Properties predicted by machine learning for possibly hypothetical materials (not calculations).

[ML-r²SCAN+rVV10 with HSE06 band edges] pyrochlore Gd2Ti2O7 (110)/cubic AlP (100) (remark: 4f levels left out): valence-band offset (film minus the substrate) = -3.03 eV
[ML-r²SCAN+rVV10 with HSE06 band edges] rock-salt KI (100)/cubic BP (100): valence-band offset (film minus the substrate) = -0.66 eV